Estimates for ideal, clean interfaces

## NaCl(110) covered by Al3Sc(111)
ML-estimated r²SCAN+rVV10 results
remark: this method failed a lab check: a work of adhesion's change between two substrates
work of separation: 0.44 J/m²

## orthorhombic BiVO4(010)/cubic LaAlO3(110) junction
ML-estimated r²SCAN+rVV10 results
work of separation: 1.59 J/m²